Neural-network predictions for known or invented materials

Compound; Space group; Case; Method; Remark; Result
Imma SiB3(010) covered by I4/mmm Ca4Sb2O(001), coincidence cell 2; -; -; ML-r2SCAN+rVV10 with HSE06 band edges; -; valence offset (film less substrate) 0.73 eV
amorphous silicon aluminum scandium lanthanum oxide (Al/(Si+Al+Sc+La) = 0.3, Sc/(Si+Al+Sc+La) = 0.22, La/(Si+Al+Sc+La) = 0.09); -; -; ML-r2SCAN meta-GGA; a learned potential made the glass; formation energy -3.23 eV/atom
amorphous Ti8Si73S19; -; -; ML-r2SCAN with HSE06's shift; "a learned potential made the glass; this method failed a lab check"; predicted Tauc gap 1.47 eV
ZrNi; Cmcm, orthorhombic; paired Ni-on-Zr and Zr-on-Ni antisites, charge: 0; ML-r2SCAN meta-GGA; -; energy to exchange two nearby atoms 3.56 eV